Values estimated by a neural network

amorphous 81.7SnO2–13.6ZnO–4.7Ga2O3 (mol%) by ML-r2SCAN+rVV10 (remark: a learned potential made the glass) => modulus of elasticity in tension 126 GPa
junction between GaAs1−xSbx (x = 0.8125) and AlSb, pseudomorphic on GaSb(110) by ML-HSE06 with spin–orbit coupling (remark: this method failed a lab check) => conduction band lineup (AlSb measured from GaAs0.1875Sb0.8125) 0.7 eV
W58Y42 metallic glass by ML-r2SCAN meta-GGA (remark: a learned potential made the glass; the modulus is about 15% above a fully relaxed glass's) => modulus of elasticity in tension 78 GPa
scandium gallium sulfide (ScGaS3) (space group #36) by ML-r2SCAN+rVV10 => r2SCAN-BTE orientationally averaged lattice thermal conductivity at 300 K in the isotopically pure limit 9 W/m-K